Rough figures, taken from calculations and perturbed at random

HfZrO4 [Pc], 1NN complex of N occupying one O site with W on the Hf sublattice, an ordered alloy; approximate HSE06 (remark: a level of N_O–W_Hf may be missing); transition level above valence band (+3/+1): 1.22 eV
4H-SiC, nearest-neighbor pair of chlorine at a carbon site and arsenic at a silicon site; approximate HSE06; binding energy (positive if they attract) (As_Si(+1) + Cl_C(+2) → As_Si–Cl_C(+3)): -0.49 eV
alpha-Al2O3 [R-3c], complex of hafnium substituting for aluminum and a Mg_Al substitution; approximate HSE06; binding energy (positive if they attract) (Fermi level at the valence band's top): -0.01 eV
m-ZrO2, C on O's site next to Sr on Zr's site; approximate HSE06; energy of the -2/-4 transition above the valence band top: 4.08 eV
zinc-blende GaAs [F-43m], 1NN complex of one O atom in place of a host As atom with In occupying one Ga site; approximate HSE06; association energy for In_Ga(0) + O_As(+1) → In_Ga–O_As(+1): -0.23 eV
wurtzite AlN, Hf_Al substitutional defect directly beside one N atom in an interstitial position; approximate HSE06; transition level above valence band (0/-2): 4.45 eV
HfO2 [Pca21], complex of F replacing an O atom and a H interstitial; approximate HSE06; binding energy (positive if they attract) (Fermi level at the conduction band's bottom): 0.58 eV
InGaZnO4 [P2/m], Hf substituting for In directly beside a single In vacancy, an ordered alloy; approximate HSE06 (remark: the host may rearrange around Hf_In–v_In(+1); Hf_In–v_In can rearrange into a lower defect); transition level above valence band (+1/-1): 0.6 eV